Estimated by a model fitted to DFT

cubic Pd(100) on an orthorhombic PtSi(101) substrate was studied in surrogate r2SCAN+rVV10, where its work of separation per unit area equals 3.65 J/m2.
Pm-3m TlBr(110) on I-42d ZnGeP2(101) was studied in surrogate r2SCAN+rVV10, where its work of separation per unit area equals 0.6 J/m2.
Within surrogate r2SCAN+rVV10, cubic Au(111) on a monoclinic HfS<sub>3</sub>(001) substrate (remark: this method failed a lab check: work of separation) is found to have a work of separation per unit area of 0.54 J/m2.
Within surrogate r2SCAN+rVV10, tetragonal FePt(001) on a trigonal HfSe<sub>2</sub>(0001) substrate (remark: this method failed a lab check: work of separation) is found to have a work of separation per unit area of 1.13 J/m2.
Within surrogate r2SCAN+rVV10, V(110) on HfSi(210) (FeB structure) (remark: this method has passed no lab check, and failed one on pairs that react) is found to have an interface separation energy of 4.26 J/m2.
tetragonal TeO<sub>2</sub>(101) on an orthorhombic Rb<sub>2</sub>ZnCl<sub>4</sub>(001) substrate was studied in surrogate r2SCAN+rVV10, where its work of separation per unit area equals 0.3 J/m2.
R-3m RbYS2(10-11) on I4/mcm TlInSe2(110) was studied in surrogate r2SCAN+rVV10, where its work of separation per unit area equals 0.46 J/m2.
Within surrogate r2SCAN+rVV10, orthorhombic LaGaO<sub>3</sub>(100) on a cubic Na<sub>2</sub>S(110) substrate is found to have a work of separation per unit area of 0.98 J/m2.
Within surrogate r2SCAN+rVV10, Pnma PtSi(011) on Fm-3m YSb(100) is found to have a work of separation per unit area of 1.35 J/m2.
R-3m Bi4Te3(10-14) on P3121 Se(10-10) was studied in surrogate r2SCAN+rVV10, where its work of separation per unit area equals 0.34 J/m2.
P-3m1 Ag2F(10-10) on Pm-3m YPt3(100) was studied in surrogate r2SCAN+rVV10, where its work of separation per unit area equals 2.78 J/m2.
I4/mmm ZrH2(101) on P63/mmc Ti(0001) was studied in surrogate r2SCAN+rVV10, where its work of separation per unit area equals 3.26 J/m2.